Estimated by a model fitted to DFT

At the estimated r2SCAN+rVV10 level, ZrMo2 (100) on Zn (0001) shows a W_sep of 3.25 J/m2.